Machine-learning estimates for materials that may not exist (not simulated directly):

We ran ML-r²SCAN on monoclinic Hf2PdPtSn2 (Pm, monoclinic) and found that its mean phonon frequency is 136 cm-1. We ran ML-r²SCAN on orthorhombic Li4CdCaSi2O8 (Pbcm, orthorhombic) and found that its mean phonon frequency is 442 cm-1. When cubic Cu3MgYSe4 (P-43m, cubic) is calculated with ML-r²SCAN, the mean phonon frequency is 144 cm-1. When orthorhombic SrIn2Te2Se2 (Cccm, orthorhombic) is calculated with ML-r2SCAN+rVV10, the mean phonon frequency is 111 cm-1. We ran ML-r2SCAN+rVV10 on tetragonal TmAgTe2 and found that its mean phonon frequency is 93 cm-1. We ran ML-r²SCAN on orthorhombic Na2MnO2 (Immm, orthorhombic) and found that its mean phonon frequency is 266 cm-1. When rhombohedral FeCl3 (R-3c, rhombohedral) is calculated with ML-r²SCAN, the mean phonon frequency is 183 cm-1. We ran ML-r²SCAN on triclinic Ca2MgAl2Si3O12 (P-1, triclinic) and found that its mean phonon frequency is 481 cm-1. When tetragonal PdSr2P3 (P4/mmm, tetragonal) is calculated with ML-r²SCAN, the mean phonon frequency is 178 cm-1. When hexagonal SrY3Al4VO14 (P-62m, hexagonal) is calculated with ML-r²SCAN, the mean phonon frequency is 405 cm-1. When orthorhombic Tb2YSbO7 (Imma, orthorhombic) is calculated with ML-r²SCAN, the mean phonon frequency is 335 cm-1. When monoclinic ZnCoSiO4F (C2/c, monoclinic) is calculated with ML-r²SCAN, the mean phonon frequency is 425 cm-1. When orthorhombic Al3In16BiP20 (C222_1, orthorhombic) is calculated with ML-r²SCAN, the mean phonon frequency is 211 cm-1. We ran ML-r2SCAN+U+rVV10 on PdSb2S2O4F12 (P-1) and found that its mean phonon frequency is 352 cm-1. We ran ML-r2SCAN+U on monoclinic CaCuGe2O6 (C2/c, monoclinic) and found that its mean phonon frequency is 375 cm-1. When monoclinic Ca3TiIr4O13 (C2/c, monoclinic) is calculated with ML-r²SCAN, the mean phonon frequency is 355 cm-1.